Estimates, from a fitted model

# ML-estimated bandgap [electron-volts]
nickel manganese selenide (Ni0.97Mn0.03Se): 0.32
rubidium gallium oxide (RbGaO2): 4.88
Ba2As1.68Bi0.32S5: 1.84
KSmSiO4: 6.41
Si0.05Ge0.95: 0.77
N0.2As0.8SeI (P21/c): 1.70
TeS1.9Se0.1: 1.73
Li3Ta3C2O13: 4.48
calcium silver tin sulfide (CaAg2SnS4): 1.74
chromium cadmium nitride (CrCd3N4): 1.14
SnCu7Se5I: 1.14
Ge0.67Sn0.33Sb6Te10: 0.36
K4SnSe4 (P212121): 2.30
Gd5NO10: 3.70
silver gallium indium selenide (AgGa0.3In0.7Se2): 1.42
CoSGe: 0.40
calcium mercury nitride (CaHg2N2): 1.09
Na2TlPSe4: 2.16
GdTlGeS4: 2.66
lithium zinc silver sulfide (LiZnAgS2): 2.59
Al0.04Te0.06Pb0.98Se0.882S0.098: 0.40
GaAs0.25Sb0.75: 0.66
calcium copper oxide (Ca0.6Cu0.4O): 1.61
F2Mg0.97Zn0.03: 11.89
CeMgO6Sm2: 3.28
Na0.6Li2.4Bi: 0.58
ReBr4N: 1.82
cubic Al1.02In1.96Ga1.02P3.6Sb0.4 (F-43m, No. 216): 1.89
tungsten niobium oxide (W0.95Nb0.05O3): 2.74
copper strontium tin selenide (SrCu2SnSe4): 1.59
K0.04Cs1.96CdGe3Se8: 2.28
thallium silver sulfide (TlAgS2): 1.31